Task: estimate the ML-HSE06 result for TlAgS2O8 in P2/c.
Answer: estimated band gap 2.59 eV

Q: What does ML-r2SCAN give for Li2CdTiO4 in I-4m2?
A: The electron effective mass is 0.68 m_e.